Estimated by a model fitted to DFT

At the ML-predicted r2SCAN+rVV10 level, CaCN₂(011̄2) (R3̄m)/Si₂N₂O(110) (Cmc2₁) shows an ideal work of separation (W_sep) of 1.63 J m⁻².

According to ML-predicted r2SCAN+rVV10, RuAl(111) (Pm3̄m)/SrPd₂(111) (Fd3̄m) has an ideal work of separation (W_sep) of 2.59 J m⁻².

According to ML-predicted r2SCAN+rVV10, Li(110) (Im3̄m)/TaAs(103) (I4₁md) has an ideal work of separation (W_sep) of 1.96 J m⁻².

At the ML-predicted r2SCAN+rVV10 level, Li₂Se(111) (Fm3̄m)/InSe(0001) (R3m) shows an ideal work of separation (W_sep) of 0.34 J m⁻².

At the ML-predicted r2SCAN+rVV10 level, Mo₃Ge(100) (Pm3̄n)/NiSi₂(110) (Fm3̄m) shows an ideal work of separation (W_sep) of 3.15 J m⁻².

At the ML-predicted r2SCAN+rVV10 level, Au(100) (Fm3̄m)/Ti₃InN(100) (Pm3̄m) shows an ideal work of separation (W_sep) of 3.48 J m⁻².

According to ML-predicted r2SCAN+rVV10, ScS(100) (Fm3̄m)/La₂Sn₂O₇(100) (Fd3̄m) (remark: this method failed a lab check: work of separation) has an ideal work of separation (W_sep) of 3.06 J m⁻².

At the ML-predicted r2SCAN+rVV10 level, Te(101̄0) (P3₁21)/ScAl₃C₃(0001) (P6₃/mmc) shows an ideal work of separation (W_sep) of 1.75 J m⁻².

At the ML-predicted r2SCAN+rVV10 level, Fm-3m Co(110) on C2/m Gd3BiO3(100) (remark: this method failed a lab check: work of separation) shows an ideal work of separation (W_sep) of 2.43 J m⁻².

According to ML-predicted r2SCAN+rVV10, Pnma SrRuO3(010) on Fm-3m LuS(100) has an ideal work of separation (W_sep) of 4.34 J m⁻².

According to ML-predicted r2SCAN+rVV10, I4/mcm Mo5Si3(110) on Pnma TiSi(001) has an ideal work of separation (W_sep) of 3.46 J m⁻².

According to ML-predicted r2SCAN+rVV10, ZrO₂(100) (P4₂/nmc)/Ar(100) (Fm3̄m) has an ideal work of separation (W_sep) of 0.17 J m⁻².

At the ML-predicted r2SCAN+rVV10 level, Nb₂C(011) (Pnma)/Zr(0001) (P6₃/mmc) shows an ideal work of separation (W_sep) of 3.81 J m⁻².

At the ML-predicted r2SCAN+rVV10 level, YB₂(101̄1) (P6/mmm)/ZrN(100) (Fm3̄m) shows an ideal work of separation (W_sep) of 1.89 J m⁻².

At the ML-predicted r2SCAN+rVV10 level, TiAl₃(101) (I4/mmm)/Ti₃O(101̄1) (P3̄1c) shows an ideal work of separation (W_sep) of 3.65 J m⁻².

At the ML-predicted r2SCAN+rVV10 level, NdZn(100) (Pm3̄m)/SiO₂(100) (P4₁2₁2) (remark: this method failed a lab check: work of separation) shows an ideal work of separation (W_sep) of 2.93 J m⁻².

At the ML-predicted r2SCAN+rVV10 level, VH₂(110) (Fm3̄m)/MoSe₂(0001) (P6₃/mmc) (remark: this method failed a lab check: work of separation) shows an ideal work of separation (W_sep) of 1.06 J m⁻².

According to ML-predicted r2SCAN+rVV10, TaGe₂(101̄0) (P6₂22)/NiS(112̄0) (R3m) has an ideal work of separation (W_sep) of 2.16 J m⁻².

According to ML-predicted r2SCAN+rVV10, TaB₂(101̄2) (P6/mmm)/Sb₂Te(0001) (P3̄m1) has an ideal work of separation (W_sep) of 1.54 J m⁻².

At the ML-predicted r2SCAN+rVV10 level, SrO(100) (Fm3̄m)/Cs₂PbCl₆(100) (Fm3̄m) shows an ideal work of separation (W_sep) of 0.24 J m⁻².

At the ML-predicted r2SCAN+rVV10 level, Fm-3m Al(111) on Cmcm NiB(010) shows an ideal work of separation (W_sep) of 2.59 J m⁻².

According to ML-predicted r2SCAN+rVV10, Fm-3m ErSb(100) on Pm-3m PbTiO3(100) (remark: this method failed a lab check: work of separation) has an ideal work of separation (W_sep) of 1.17 J m⁻².

According to ML-predicted r2SCAN+rVV10, V₃B₂(201) (P4/mbm)/CuAl(001) (C2/m) has an ideal work of separation (W_sep) of 3.67 J m⁻².

At the ML-predicted r2SCAN+rVV10 level, K₃OI(110) (Pm3̄m)/InNbO₄(110) (P2/c) shows an ideal work of separation (W_sep) of 0.64 J m⁻².

According to ML-predicted r2SCAN+rVV10, Ti₃InN(110) (Pm3̄m)/Hf₃Ge₂(110) (P4/mbm) has an ideal work of separation (W_sep) of 3.99 J m⁻².

At the ML-predicted r2SCAN+rVV10 level, NbPd₃(101) (I4/mmm)/RbSmSe₂(101̄4) (R3̄m) (remark: this method failed a lab check: work of separation) shows an ideal work of separation (W_sep) of 1.79 J m⁻².

At the ML-predicted r2SCAN+rVV10 level, P21/c MoO2(100) on I4/mcm CuAl2(110) shows an ideal work of separation (W_sep) of 2.16 J m⁻².

At the ML-predicted r2SCAN+rVV10 level, Fm-3m LaS(100) on Fd-3m Ge(110) (remark: this method failed a lab check: work of separation) shows an ideal work of separation (W_sep) of 1.76 J m⁻².

At the ML-predicted r2SCAN+rVV10 level, BeSe(110) (F4̄3m)/CaTiO₃(010) (Pnma) shows an ideal work of separation (W_sep) of 1.09 J m⁻².

At the ML-predicted r2SCAN+rVV10 level, Ni₃Sn₄(100) (C2/m)/Bi(011̄2) (R3̄m) shows an ideal work of separation (W_sep) of 1.64 J m⁻².

At the ML-predicted r2SCAN+rVV10 level, Ti₅Se₄(100) (I4/m)/KMgH₃(110) (Pm3̄m) (remark: this method failed a lab check: work of separation) shows an ideal work of separation (W_sep) of 0.78 J m⁻².

At the ML-predicted r2SCAN+rVV10 level, BaNbO₃(100) (Pm3̄m)/RuAs₂(101) (Pnnm) (remark: this method failed a lab check: work of separation) shows an ideal work of separation (W_sep) of 2.17 J m⁻².